Values estimated by a neural network for possibly hypothetical materials

ML-HSE06+SOC run on interface of In0.25Al0.1875Ga0.5625As with AlP, strained to GaAs (001) (remark: this method failed a lab check) finished: valence band offset ΔEv (positive if lower in AlP) = 0.9 eV
ML-r2SCAN meta-GGA run on MoCa2O5 (space group C2), at 300 K finished: lattice contribution to thermal conductivity in the isotopically pure limit = 5 W/m-K
ML-r²SCAN+rVV10 with HSE06 band edges run on K-terminated KMgF3(001) (cubic perovskite type) covered by Ti(0001) finished: n-type Schottky barrier = 2.6 eV
ML-r²SCAN+rVV10 with HSE06 band edges run on P-3m1 BaMg2As2(0001)/Fm-3m BaTe(100) stack finished: valence band offset ΔEv (positive if lower in BaTe) = 0.6 eV
ML-r²SCAN+U run on ZrScCoO5(100) (space group P2_1) finished: IP = 6.3 eV
ML-HSE06+SOC run on interface of In0.3125Ga0.6875Sb with AlAs0.9375Sb0.0625, strained to In0.125Al0.875As (110) (remark: this method failed a lab check) finished: conduction band offset ΔEc (positive if lower in In0.3125Ga0.6875Sb) = 0.3 eV
ML-r²SCAN+rVV10 run on Fd-3m LaRu2(111)/Fm-3m Co2MnSn(110) interface (remark: this method failed a lab check) finished: W_sep = 2.7 J m-2
ML-r2SCAN meta-GGA run on ZnPd5Si4 (space group P4/mmm) finished: bulk modulus B = 166 GPa
ML-HSE06 hybrid DFT run on Ge–Sb–S glass (29 at.% Ge, 4 at.% Sb and 67 at.% S) (remark: a learned potential made the glass) finished: predicted band gap excluding tail states = 3.0 eV
ML-r2SCAN meta-GGA run on Cr2O5(001) (space group C2/m) finished: IP = 7.8 eV
ML-r²SCAN+rVV10 with HSE06 band edges run on C2/m NbSb2(20-1)/Pnma SrHfO3(010) interface (remark: this method failed a lab check) finished: n-type Schottky barrier = 2.6 eV
ML-r2SCAN meta-GGA run on PtHfB5 (space group P4/mmm), neutral missing Hf atom, Hf-rich finished: defect formation energy = 2.3 eV
ML-r²SCAN+rVV10 run on ScIn3Sb4 (space group P63mc), (20-23) surface finished: surface formation energy = 0.6 J m-2
ML-r²SCAN with HSE06 band edges run on YCu5/Si(111) metal-semiconductor junction, with interfacial Mo (remark: this method failed a lab check) finished: n-type Schottky barrier = 0.4 eV
ML-r2SCAN meta-GGA run on MgCaSr (space group P2_1/c) finished: bulk modulus B = 19 GPa
ML-r2SCAN meta-GGA run on AlPdV2(113) (space group Ama2) finished: surface formation energy = 2.1 J m-2
ML-RPBE run on Pt4Zn (space group R-3m), (0001) surface finished: carbon adsorption energy calculated with the RPBE functional = 2.5 eV
ML-r²SCAN+rVV10 with HSE06 band edges run on YAlO3(100) (orthorhombic perovskite type) covered by Ir(001) finished: n-type Schottky barrier = 3.8 eV
ML-r2SCAN meta-GGA run on largely disordered AuHf/HfO2, with 4.5 O/nm² at the interface (remark: a learned potential made the glass; this method failed a lab check) finished: Φm,eff = 3.7 eV
ML-DD-r²SCANH run on PuFr2O4 (space group I4/mmm) finished: predicted band gap = 3.0 eV
ML-r2SCAN meta-GGA run on LaCu4GeIr2 (space group Pmm2), neutral missing Ir atom, Ir-rich finished: defect formation energy = 0.9 eV
ML-r2SCAN meta-GGA run on Mn4FeSiNiRu13 (space group C2/m) finished: bulk modulus B = 239 GPa
an ML model of the study of adsorption in HSE06+D4 (starting from r²SCAN's structures) run on Ga2BeGeN4(010) (space group Pna2_1) finished: adsorption energy of oxygen from HSE06 with the D4 dispersion correction = 2.1 eV
ML-r²SCAN+U run on Ni21Ge5B6O40 (space group C2) finished: heat of formation = -1.7 eV atom⁻¹
ML-r²SCAN+rVV10 run on Pd5LaSi (space group P4/mmm) finished: shear modulus = 47 GPa
ML-HSE06+SOC run on interface of In0.3125Al0.6875N with AlN, strained to Al0.75Ga0.25N (0001) (remark: this method failed a lab check) finished: conduction band offset ΔEc (positive if lower in In0.3125Al0.6875N) = 1.7 eV
ML-r2SCAN meta-GGA run on Al4GeSe3 (space group P-3m1) finished: heat of formation = -0.6 eV atom⁻¹
ML-r²SCAN+rVV10 run on bilayer of ZrNbS4 (remark: this method failed a lab check) finished: work of separation W_sep = 0.33 J m-2
ML-r2SCAN meta-GGA run on B0.44Al0.35Si0.21Ox glass (remark: a learned potential made the glass) finished: εs = 4.8
ML-r2SCAN meta-GGA run on LaZn on AlSb(001) finished: specific interface energy γi = -1.1 J m-2
ML-HSE06 hybrid DFT run on HfY2Rb2Se6 (space group C2/m) finished: predicted band gap = 2.5 eV
ML-r²SCAN+rVV10 run on single-layer WSSe (S side down) supported on TaN(110) finished: Wad (unrelaxed) = 1.5 J m-2